Surrogate-model predictions

At the ML-HSE06 level, the nearest-neighbour configuration of a single P vacancy and a single Nb atom replacing In in zinc-blende InP (remark: shallow levels aren't counted) shows a 0/-1 thermodynamic level (from VBM) of 1.17 eV.

At the ML-HSE06 level, a Ni_i interstitial beside Fe on the Ge site in quartz-type GeO2 (remark: shallow levels aren't counted) shows a transition level for +1/0 relative to the VBM of 3.1 eV.

According to ML-estimated HSE06, germanium replacing a silicon atom beside beryllium on the silicon site in α-quartz SiO2 (remark: shallow levels aren't counted) has a ε(+1/0) − E_V of 0.39 eV.

At the estimated HSE06 level, the nearest-neighbour configuration of O on the Ge sublattice and B on the Ge sublattice in diamond-cubic Ge (space group Fd-3m) (remark: shallow levels aren't counted) shows a location of ε(0/-1) above the valence band edge of 0.59 eV.

According to surrogate HSE06, Te in place of one O atom paired with a vacancy on the O site in baddeleyite-type HfO2 (remark: shallow levels aren't counted) has a thermodynamic -1/-2 level above the valence band of 5.26 eV.

At the surrogate HSE06 level, a nickel interstitial beside sulfur at a carbon site in diamond (C) (remark: shallow levels aren't counted) shows a -1/-2 level, VBM-referenced of 5.19 eV.

At the ML-predicted HSE06 level, a complex of one Be atom in an interstitial position and Al substituting for Si at nearest-neighbour separation in 4H-SiC (remark: shallow levels aren't counted) shows a transition level above valence band (+1/-1) of 2.67 eV.

According to ML-estimated HSE06, a nearest-neighbor pair of Te replacing an O atom and a Sb_Be substitution in wurtzite BeO (remark: shallow levels aren't counted) has a transition level for -1/-3 relative to the VBM of 8.71 eV.

According to ML-predicted HSE06, Sc occupying one Mg site as a nearest neighbour of one Y atom in place of a host Mg atom in MgO (space group Fm-3m) (remark: shallow levels aren't counted) has a transition level above valence band (+1/0) of 6.02 eV.

At the ML-HSE06 level, the nearest-neighbour configuration of an extra Mn atom between lattice sites and Fe on the Si sublattice in zircon (ZrSiO4) (remark: shallow levels aren't counted) shows a ε(+2/+1) referenced to the valence band edge of 2.06 eV.

At the surrogate HSE06 level, a nearest-neighbor pair of substitutional Ta on the Zr sublattice and Al replacing a Zr atom in monoclinic ZrO2 (space group P21/c) (remark: shallow levels aren't counted) shows a ε(0/-1) referenced to the valence band edge of 4.82 eV.

At the ML-predicted HSE06 level, the Ga_Al-S_O complex in θ-Al2O3 (remark: shallow levels aren't counted) shows a ε(+2/0) − E_V of 1.18 eV.

At the ML-HSE06 level, the nearest-neighbour pair of interstitial C and W on the Zr sublattice in Hf0.5Zr0.5O2 in hafnia's polar orthorhombic form, with Hf and Zr in alternate (001) planes (remark: shallow levels aren't counted) shows a ε(+4/+2) referenced to the valence band edge of 2.72 eV.

At the estimated HSE06 level, a nearest-neighbor pair of a vacant N site and Nb at a B site in bulk hexagonal BN (remark: shallow levels aren't counted) shows a ε(0/-1) referenced to the valence band edge of 4.02 eV.

At the ML-HSE06 level, S on O's site next to interstitial O in monoclinic Ga2O3 (remark: shallow levels aren't counted) shows a thermodynamic +2/0 level above the valence band of 2.34 eV.

At the surrogate HSE06 level, Fe on Y's site next to S on O's site in bixbyite Y2O3 (remark: shallow levels aren't counted) shows a +2/0 charge-state transition energy above the VBM of 1.91 eV.